Estimated by a model fitted to DFT

At the ML-estimated r2SCAN+rVV10 level, Pnma NiGe(101) on R-3m Bi(01-15) shows an interface separation energy of 1.4 J/m^2.